Rough figures, taken from calculations and perturbed at random

| formula | symmetry | case | method | remark | result |
|---|---|---|---|---|---|
| wurtzite AlN | - | Sc_Al-Y_Al complex | approximate HSE06 | - | binding energy for Sc_Al(0) + Y_Al(0) + e⁻ → Sc_Al–Y_Al(-1) 0.15 eV |
| h-BN | - | C occupying one B site with a single N atom replacing B as its nearest neighbour | approximate HSE06 | some electrons of C_B–N_B(-2) may be the host's own; the host may rearrange around N_B(-1) | binding energy at E_F = the conduction band's bottom 2.23 eV |
| θ-Al2O3 | C2/m | F substituting for O paired with an O vacancy | approximate HSE06 | - | binding energy (positive if they attract) (Fermi level at mid-gap) -0.01 eV |
| monoclinic HfO2 | - | first-neighbour pair formed by a single N interstitial and Si substituting for Hf | approximate HSE06 | - | transition level below conduction band (+2/+1) 3.43 eV |
| baddeleyite (ZrO2) | - | nearest-neighbour pair of substitutional Nb on the Zr site and substitutional Ga on the Zr site | approximate HSE06 | - | transition level above valence band (0/-1) 3.81 eV |
| α-quartz GeO2 | P3121 | 1NN complex of a single Y atom replacing Ge with Y on the Ge sublattice | approximate HSE06 | Y_Ge–Y_Ge(-2) has rearranged away from the named sites; Y_Ge can rearrange into a lower defect | binding energy evaluated at the conduction band's bottom 0.06 eV |
| Si | Fd-3m | O hopping via vacancies, diamond-cubic, on Si's site, paired with a vacancy of Si, charge -1, unpaired electrons: 1 | approximate HSE06 | The program warned of excitonic_instability at the lowest form or on the highest hop, so an electronic state may not be the lowest; In HSE06 the form with 3 unpaired electrons is 0.09 eV lower, and its own barrier is 2.28 eV | rate-limiting migration barrier (in all three dimensions) 1.82 eV |
| zinc-blende ZnTe | - | complex of a vacancy on the Zn sublattice and the Zn monovacancy at nearest-neighbour separation | approximate HSE06 | v_Zn–v_Zn can rearrange into a lower defect | transition level for -2/-3 relative to the VBM 1.06 eV |
| zinc-blende BAs | - | substitutional Sc on the B sublattice diffusing with a B vacancy with charge -3 | approximate r2SCAN | - | long-range migration barrier (in all three dimensions) 3.36 eV |
| hexagonal GaN | - | Sc at a site normally held by Ga with C on the Ga sublattice as its nearest neighbour | approximate HSE06 | - | binding energy (Fermi level at the conduction band's bottom) 0.87 eV |
| α-quartz SiO2 | P3221 | substitutional Al on the Si site as a nearest neighbour of one B atom in place of a host Si atom | approximate HSE06 | - | binding energy evaluated at the conduction band's bottom -1.14 eV |
| 4H-SiC | - | P on Si's site next to interstitial H | approximate HSE06 | - | association energy for P_Si(+1) + H_i(-1) → P_Si–H_i(0) 0.15 eV |
| anatase TiO2 | - | Nb on Ti's site next to Y on Ti's site | approximate HSE06 | the host may rearrange around Nb_Ti–Y_Ti(+2); the host may rearrange around Y_Ti(+1) | binding energy associated with Nb_Ti(+1) + Y_Ti(+1) → Nb_Ti–Y_Ti(+2) -0.55 eV |
| CdTe | F-43m | interstitially diffusing As, q = +1, zinc-blende | approximate r2SCAN | - | migration barrier (in all three dimensions) 0.67 eV |
| rutile SnO2 | - | Sb at a site normally held by Sn and substitutional In on the Sn site on neighbouring sites | approximate HSE06 | - | pair binding energy for a Fermi level at mid-gap 0.74 eV |
| bixbyite In2O3 | - | nearest-neighbor pair of a H interstitial and C substituting for O | approximate HSE06 | - | binding energy (positive if they attract) (between neutral defects) 1.26 eV |